Estimates for ideal, clean interfaces

ML-predicted r2SCAN+rVV10 run on ScNi₂(100) on an α-W(110) substrate finished: ideal work of separation = 4.33 J/m²
ML-predicted r2SCAN+rVV10 run on CrB₄(101) on a TbMg(110) substrate finished: ideal work of separation = 3.12 J/m²
ML-predicted r2SCAN+rVV10 run on I4/mmm TiAl3(101) on P-31m InSiTe3(0001) (remark: this method failed a lab check: work of separation) finished: ideal work of separation = 1.35 J/m²
ML-predicted r2SCAN+rVV10 run on SrTa₂O₆(100) on a CaTiO₃(100) substrate finished: ideal work of separation = 2.55 J/m²
ML-predicted r2SCAN+rVV10 run on α-W(110) on a ScPd₃(100) substrate finished: ideal work of separation = 4.32 J/m²
ML-predicted r2SCAN+rVV10 run on Y₃TaO₇(100) on a Rb₂TeCl₆(110) substrate finished: ideal work of separation = 0.79 J/m²
ML-predicted r2SCAN+rVV10 run on Ti₅Si₃(0001) on a Rh₂P(111) substrate finished: ideal work of separation = 3.8 J/m²
ML-predicted r2SCAN+rVV10 run on In(101) on a LuIr₂(111) substrate finished: ideal work of separation = 2.68 J/m²
ML-predicted r2SCAN+rVV10 run on Ag(001) on CaZrO3(001) (orthorhombic perovskite structure) (remark: this method failed a lab check: a work of adhesion's change between two substrates) finished: ideal work of separation = 0.78 J/m²
ML-predicted r2SCAN+rVV10 run on AuSn₄(110) on a Mo₂GaC(101̄2) substrate finished: ideal work of separation = 1.94 J/m²
ML-predicted r2SCAN+rVV10 run on RuAl(100) on a TlBiS₂(101̄4) substrate (remark: this method failed a lab check: work of separation) finished: ideal work of separation = 3.73 J/m²
ML-predicted r2SCAN+rVV10 run on TaB₂(101̄1) on an Ag₂F(101̄0) substrate finished: ideal work of separation = 1.94 J/m²
ML-predicted r2SCAN+rVV10 run on CoSn₂(100) on a RbBr(110) substrate (remark: this method failed a lab check: work of separation) finished: ideal work of separation = 0.31 J/m²
ML-predicted r2SCAN+rVV10 run on antifluorite-type Na₂O(111) with a Pt(111) overlayer (remark: this method failed a lab check: a work of adhesion's change between two substrates) finished: ideal work of separation = 0.83 J/m²
ML-predicted r2SCAN+rVV10 run on Nb₂AlC(0001) on a CaWO₄(101) substrate (remark: this method failed a lab check: work of separation) finished: ideal work of separation = 1.62 J/m²
ML-predicted r2SCAN+rVV10 run on Fm-3m Cu(111) on Pmmn RuB2(001) finished: ideal work of separation = 3.33 J/m²
ML-predicted r2SCAN+rVV10 run on CoSi(110) on an YNiSb(110) substrate (remark: this method failed a lab check: work of separation) finished: ideal work of separation = 2.89 J/m²
ML-predicted r2SCAN+rVV10 run on Sn(110) on a CaMg₂N₂(0001) substrate (remark: this method failed a lab check: work of separation) finished: ideal work of separation = 0.85 J/m²
ML-predicted r2SCAN+rVV10 run on fluorite-type CaF₂(110) with a Ce(111) overlayer (remark: this method failed a lab check: a work of adhesion's change between two substrates) finished: ideal work of separation = 0.95 J/m²
ML-predicted r2SCAN+rVV10 run on Ir(100) on a HoHg(100) substrate finished: ideal work of separation = 4.85 J/m²
ML-predicted r2SCAN+rVV10 run on FeAl₆(100) on a SrMg₂As₂(101̄1) substrate (remark: this method failed a lab check: work of separation) finished: ideal work of separation = 0.87 J/m²
ML-predicted r2SCAN+rVV10 run on NbIr(110) on a VP(101̄0) substrate finished: ideal work of separation = 4.25 J/m²
ML-predicted r2SCAN+rVV10 run on TaB(010) on an AgCd₂GaS₄(010) substrate (remark: this method failed a lab check: work of separation) finished: ideal work of separation = 2.49 J/m²
ML-predicted r2SCAN+rVV10 run on tetragonal MoO₂(100) on a SrSb₂O₆(101̄1) substrate (remark: this method failed a lab check: work of separation) finished: ideal work of separation = 1.2 J/m²